Compound & Theory & Remark & Result \\
\hline
ZnTe/GaAs interface grown on ZnTe(110) & ML-HSE06+SOC & this method failed a lab check & valence band offset (ZnTe relative to GaAs) -0.4 eV \\
In0.3125Ga0.6875As0.75Sb0.25/In0.5Ga0.5As0.5625Sb0.4375 on InAs(001) & ML-HSE06+SOC & this method failed a lab check & valence band offset (In₀.₃₁₂₅Ga₀.₆₈₇₅As₀.₇₅Sb₀.₂₅ relative to In₀.₅Ga₀.₅As₀.₅₆₂₅Sb₀.₄₃₇₅) 0.0 eV \\
InₓAl₁₋ₓAs (x = 0.875)/In₀.₁₂₅Al₀.₈₇₅As₀.₃₁₂₅Sb₀.₆₈₇₅ interface grown on GaSb(001) & ML-HSE06+SOC & this method failed a lab check & valence band offset (In₀.₈₇₅Al₀.₁₂₅As relative to In₀.₁₂₅Al₀.₈₇₅As₀.₃₁₂₅Sb₀.₆₈₇₅) -0.2 eV \\
In₀.₃₇₅Al₀.₁₈₇₅Ga₀.₄₃₇₅As/AlSb interface grown on InP(001) & ML-HSE06+SOC & this method failed a lab check & valence band offset (In₀.₃₇₅Al₀.₁₈₇₅Ga₀.₄₃₇₅As relative to AlSb) -0.5 eV \\
Al₀.₅₆₂₅Ga₀.₄₃₇₅As₀.₉₃₇₅P₀.₀₆₂₅/AlAs interface grown on GaAs(001) & ML-HSE06+SOC & this method failed a lab check & valence band offset (Al₀.₅₆₂₅Ga₀.₄₃₇₅As₀.₉₃₇₅P₀.₀₆₂₅ relative to AlAs) 0.2 eV \\
In0.9375Al0.0625As0.875Sb0.125/Cd0.6875Mg0.3125Se on GaSb(001) & ML-HSE06+SOC & this method failed a lab check & valence band offset (In₀.₉₃₇₅Al₀.₀₆₂₅As₀.₈₇₅Sb₀.₁₂₅ relative to Cd₀.₆₈₇₅Mg₀.₃₁₂₅Se) 1.1 eV \\
GaSb/CdSe interface grown on InAs(110) & ML-HSE06+SOC & this method failed a lab check & valence band offset (GaSb relative to CdSe) 1.5 eV \\
MgₓZn₁₋ₓO (x = 0.0625)/MgₓZn₁₋ₓO (x = 0.25) interface grown on ZnO(0001) & ML-HSE06+SOC & this method failed a lab check & valence band offset (Mg₀.₀₆₂₅Zn₀.₉₃₇₅O relative to Mg₀.₂₅Zn₀.₇₅O) 0.2 eV \\
AlₓGa₁₋ₓN (x = 0.0625)/InₓGa₁₋ₓN (x = 0.0625) interface grown on GaN(0001) & ML-HSE06+SOC & this method failed a lab check & valence band offset (Al₀.₀₆₂₅Ga₀.₉₃₇₅N relative to In₀.₀₆₂₅Ga₀.₉₃₇₅N) -0.1 eV \\
Si0.40625Ge0.59375/Si0.75Ge0.25 on Si0.3125Ge0.6875(110) & ML-HSE06+SOC & this method failed a lab check & valence band offset (Si₀.₄₀₆₂₅Ge₀.₅₉₃₇₅ relative to Si₀.₇₅Ge₀.₂₅) 0.2 eV \\
GaAs0.5P0.5/Si0.875Ge0.125 on Si(001) & ML-HSE06+SOC & this method failed a lab check & valence band offset (GaAs₀.₅P₀.₅ relative to Si₀.₈₇₅Ge₀.₁₂₅) 0.1 eV \\
GaAs0.5P0.5/AlAs0.8125P0.1875 on Ge(110) & ML-HSE06+SOC & this method failed a lab check & valence band offset (GaAs₀.₅P₀.₅ relative to AlAs₀.₈₁₂₅P₀.₁₈₇₅) 0.5 eV \\
Al₀.₅Ga₀.₅As₀.₀₆₂₅P₀.₉₃₇₅/In₀.₁₂₅Ga₀.₈₇₅As₀.₄₃₇₅Sb₀.₅₆₂₅ interface grown on GaSb(110) & ML-HSE06+SOC & this method failed a lab check & valence band offset (Al₀.₅Ga₀.₅As₀.₀₆₂₅P₀.₉₃₇₅ relative to In₀.₁₂₅Ga₀.₈₇₅As₀.₄₃₇₅Sb₀.₅₆₂₅) -0.6 eV \\
InₓGa₁₋ₓAs (x = 0.5625)/AlₓGa₁₋ₓSb (x = 0.4375) interface grown on InP(001) & ML-HSE06+SOC & this method failed a lab check & valence band offset (In₀.₅₆₂₅Ga₀.₄₃₇₅As relative to Al₀.₄₃₇₅Ga₀.₅₆₂₅Sb) -0.7 eV \\
ZnₓCd₁₋ₓSe (x = 0.25)/InₓGa₁₋ₓSb (x = 0.125) interface grown on GaSb(001) & ML-HSE06+SOC & this method failed a lab check & valence band offset (Zn₀.₂₅Cd₀.₇₅Se relative to In₀.₁₂₅Ga₀.₈₇₅Sb) -1.4 eV \\
AlₓGa₁₋ₓN (x = 0.5)/AlAs interface grown on GaN(0001) & ML-HSE06+SOC & this method failed a lab check & valence band offset (Al₀.₅Ga₀.₅N relative to AlAs) -0.8 eV \\
In₀.₇₅Al₀.₂₅As₀.₅₆₂₅P₀.₄₃₇₅/AlAs₁₋ₓPₓ (x = 0.5) interface grown on InP(001) & ML-HSE06+SOC & this method failed a lab check & valence band offset (In₀.₇₅Al₀.₂₅As₀.₅₆₂₅P₀.₄₃₇₅ relative to AlAs₀.₅P₀.₅) 0.2 eV \\
InₓGa₁₋ₓP (x = 0.75)/In₀.₃₇₅Al₀.₆₂₅As₀.₇₅P₀.₂₅ interface grown on GaAs(001) & ML-HSE06+SOC & this method failed a lab check & valence band offset (In₀.₇₅Ga₀.₂₅P relative to In₀.₃₇₅Al₀.₆₂₅As₀.₇₅P₀.₂₅) -0.1 eV \\
In₀.₁₈₇₅Al₀.₅Ga₀.₃₁₂₅P/GaAs₁₋ₓSbₓ (x = 0.5) interface grown on Ge(110) & ML-HSE06+SOC & this method failed a lab check & valence band offset (In₀.₁₈₇₅Al₀.₅Ga₀.₃₁₂₅P relative to GaAs₀.₅Sb₀.₅) -1.4 eV \\
Cd0.0625Mg0.9375Se/InAs0.25P0.75 on InP(001) & ML-HSE06+SOC & this method failed a lab check & valence band offset (Cd₀.₀₆₂₅Mg₀.₉₃₇₅Se relative to InAs₀.₂₅P₀.₇₅) -1.4 eV \\
In0.3125Ga0.6875As/GaAs on InAs0.25P0.75(001) & ML-HSE06+SOC & this method failed a lab check & valence band offset (In₀.₃₁₂₅Ga₀.₆₈₇₅As relative to GaAs) -0.1 eV \\
ZnₓCd₁₋ₓSe (x = 0.25)/CdₓMg₁₋ₓSe (x = 0.4375) interface grown on InP(001) & ML-HSE06+SOC & this method failed a lab check & valence band offset (Zn₀.₂₅Cd₀.₇₅Se relative to Cd₀.₄₃₇₅Mg₀.₅₆₂₅Se) 0.4 eV \\
Si0.09375Ge0.90625/GaP on MgS0.9375Te0.0625(001) & ML-HSE06+SOC & this method failed a lab check & valence band offset (Si₀.₀₉₃₇₅Ge₀.₉₀₆₂₅ relative to GaP) 0.8 eV \\
InₓGa₁₋ₓN (x = 0.3125)/AlₓGa₁₋ₓN (x = 0.75) interface grown on AlN(0001) & ML-HSE06+SOC & this method failed a lab check & valence band offset (In₀.₃₁₂₅Ga₀.₆₈₇₅N relative to Al₀.₇₅Ga₀.₂₅N) 1.1 eV \\
AlₓGa₁₋ₓSb (x = 0.5)/In₀.₅Al₀.₅As₀.₈₇₅Sb₀.₁₂₅ interface grown on GaSb(110) & ML-HSE06+SOC & this method failed a lab check & valence band offset (Al₀.₅Ga₀.₅Sb relative to In₀.₅Al₀.₅As₀.₈₇₅Sb₀.₁₂₅) 0.4 eV \\
AlₓGa₁₋ₓN (x = 0.75)/In₀.₂₅Al₀.₁₈₇₅Ga₀.₅₆₂₅N interface grown on ZnO(10−10) & ML-HSE06+SOC & this method failed a lab check & valence band offset (Al₀.₇₅Ga₀.₂₅N relative to In₀.₂₅Al₀.₁₈₇₅Ga₀.₅₆₂₅N) -0.4 eV \\
Hg₀.₁₂₅Zn₀.₅Mg₀.₃₇₅S₀.₃₇₅Se₀.₆₂₅/InₓAl₁₋ₓP (x = 0.25) interface grown on GaAs(001) & ML-HSE06+SOC & this method failed a lab check & valence band offset (Hg₀.₁₂₅Zn₀.₅Mg₀.₃₇₅S₀.₃₇₅Se₀.₆₂₅ relative to In₀.₂₅Al₀.₇₅P) -0.5 eV \\
MgS₁₋ₓSeₓ (x = 0.5)/In₀.₁₂₅Ga₀.₈₇₅As₀.₆₂₅P₀.₃₇₅ interface grown on GaAs(001) & ML-HSE06+SOC & this method failed a lab check & valence band offset (MgS₀.₅Se₀.₅ relative to In₀.₁₂₅Ga₀.₈₇₅As₀.₆₂₅P₀.₃₇₅) -1.9 eV \\
InₓAl₁₋ₓAs (x = 0.875)/InAs₁₋ₓPₓ (x = 0.8125) interface grown on InP(001) & ML-HSE06+SOC & this method failed a lab check & valence band offset (In₀.₈₇₅Al₀.₁₂₅As relative to InAs₀.₁₈₇₅P₀.₈₁₂₅) 0.4 eV \\
InₓGa₁₋ₓAs (x = 0.875)/InAs₁₋ₓPₓ (x = 0.375) interface grown on In₀.₃₇₅Al₀.₆₂₅As(001) & ML-HSE06+SOC & this method failed a lab check & valence band offset (In₀.₈₇₅Ga₀.₁₂₅As relative to InAs₀.₆₂₅P₀.₃₇₅) 0.2 eV \\
Si/Si₁₋ₓGeₓ (x = 0.03125) interface grown on Si₀.₅₉₃₇₅Ge₀.₄₀₆₂₅(110) & ML-HSE06+SOC & this method failed a lab check & valence band offset (Si relative to Si₀.₉₆₈₇₅Ge₀.₀₃₁₂₅) 0.0 eV \\
Si0.03125Ge0.96875/Si0.9375Ge0.0625 on Si0.65625Ge0.34375(110) & ML-HSE06+SOC & this method failed a lab check & valence band offset (Si₀.₀₃₁₂₅Ge₀.₉₆₈₇₅ relative to Si₀.₉₃₇₅Ge₀.₀₆₂₅) 0.8 eV \\